Sr3ScBi3 in C2/m
functional: ML-GW (G0W0@HSE06)
estimated band gap: 1.4 eV

HLi2O8P2Sc in P2_1, No. 4
functional: ML-r2SCAN meta-GGA
bulk elastic modulus: 74 GPa

Ga2La2Se in R-3m, No. 166
functional: ML-r2SCAN+rVV10
modulus of rigidity (G): 50 GPa

CrF10Fr2LiMo in I4_1md, No. 109
functional: ML-r2SCAN+U
bulk elastic modulus: 35 GPa